A fitted model's guesses for known or invented materials (not calculations):

ML-optB88-vdW run on As₂H in Pca2₁, orthorhombic finished: predicted least direct gap = 1.3 eV
ML-HSE06 run on Mo₄Ga₂O₉ in P3̄, trigonal finished: predicted least direct gap = 2.5 eV
ML-r2SCAN run on Sc₃B₅As₂N₆ in P1, triclinic finished: predicted least direct gap = 1.0 eV
ML-r2SCAN run on Ca₂K₃Cl₇ in I4/mmm, tetragonal finished: predicted least direct gap = 5.8 eV
ML-r²SCAN+U run on SrSnB₂O₆ in R3̄, rhombohedral finished: predicted least direct gap = 5.0 eV
ML-PBEsol run on Li12Al8V3P9O48 in Ia-3d finished: predicted least direct gap = 1.0 eV
ML-GW (G₀W₀@r²SCAN) run on Zr₈Sc₂O₁₉ in P4̄m2, tetragonal finished: predicted least direct gap = 4.9 eV
ML-r2SCAN run on Na₃BiLa₂O₆ in P2₁/c, monoclinic finished: predicted least direct gap = 3.4 eV
ML-r2SCAN run on NpPaO₄ in R3̄m, rhombohedral finished: predicted least direct gap = 0.4 eV
ML-r²SCAN+rVV10 run on AgSrSbSe₂O in P1, triclinic finished: predicted least direct gap = 1.4 eV
ML-r2SCAN run on Rh₂RbCsS₆ in Pm, monoclinic finished: predicted least direct gap = 1.3 eV
ML-HSE06 run on Ge₄O₃Se₅ in P2, monoclinic finished: predicted least direct gap = 2.7 eV
ML-HSE06 run on LaBa₂AsO₆ in Fm3̄m, cubic finished: predicted least direct gap = 5.6 eV
ML-HSE06 run on PuAc₂LiO₆ in P2₁/c, monoclinic finished: predicted least direct gap = 3.3 eV
ML-r2SCAN run on Mg3UN4 in Pmma finished: predicted least direct gap = 1.4 eV
ML-r²SCAN+U run on Au₅Cu₂Cr₃K₅F₃₀ in P2₁/c, monoclinic finished: predicted least direct gap = 0.9 eV
ML-HSE06 run on K2MgCdAs2 in P-4m2 finished: predicted least direct gap = 1.3 eV
ML-r2SCAN run on Pb₂HgZr₂SrK₄F₂₀ in Pmmm, orthorhombic finished: predicted least direct gap = 3.7 eV
ML-r²SCAN+U run on AlYCa₂O₆ in P2₁/c, monoclinic finished: predicted least direct gap = 3.2 eV
ML-HSEsol run on AlCd₂LiSiP₄ in C2, monoclinic finished: predicted least direct gap = 2.2 eV
ML-HSE06 run on Ta₂Rb₄S₂Br₅Cl₅ in I4mm, tetragonal finished: predicted least direct gap = 3.0 eV
ML-HSE06 run on SnCa₃O₆ in R3, rhombohedral finished: predicted least direct gap = 4.6 eV
ML-r2SCAN run on MgSc2HfS6 in R3 finished: predicted least direct gap = 2.3 eV
ML-HSE06 run on Al₁₆Mn₈TiO₃₆ in P1̄, triclinic finished: predicted least direct gap = 2.3 eV